To the reader: each result here is what a machine-learned model estimates the named functional would give, not a calculation or measurement. Some random noise has been added.

The table lists the ML-estimated r²SCAN relaxed work of separation for In(101) bonded to LiF(001) with an amount of P equivalent to 0.83 ML in between (remark: not checked against measurements) as about 0.2 J m-2.
The ML-estimated HSE06 value of the pair binding energy (neutral pair from neutral constituents, positive = bound) for a nearest-neighbor Se_{F}–Cl_{F} pair in fluorite CaF2 is 0.4 eV.
The short answer is that the ML-estimated r²SCAN best-site segregation energy (interface minus semiconductor interior) for Sc$_3$CoC$_4$ (relaxed from COD 4109719) on SiGe(001) with Ga occupying one Si site at the interface (remark: an idealized interface) is -0.8 eV.
Result for C on Si's site next to Mo on Si's site in diamond cubic Si (Fd-3m), ML-estimated HSE06 level, binding energy (positive if they attract) (between neutral defects): 0.7 eV.
Note that the ML-estimated HSE06 E_bind (neutral defects, energy released on pairing) for interstitial Ag next to substitutional Si on the O site in α-tin(II) oxide is 0.8 eV.
What does ML-estimated HSE06 give for the binding energy Eb for neutral defects (positive = bound) of S on Se's site next to Sr on W's site in 2H-WSe2 (P63/mmc)? 0.4 eV.
Next is the N_i defect at the Si(001) face beneath a layer of Pb (remark: an idealized interface), where ML-estimated r²SCAN puts the interface segregation energy at about -1.7 eV.
ML-estimated r²SCAN dopant segregation energy for Hf at an interstitial site at the interface of TaGe$_2$ on Ge(110) (remark: an idealized interface): about -3.59 eV.
Note that the ML-estimated r²SCAN interface segregation energy (referenced to the dopant inside the semiconductor, negative if the best interface site attracts it) for the LaIr$_2$ (relaxed from COD 2310884)/Si(110) interface with the Pd interstitial (remark: an idealized interface) is about -2.2 eV.
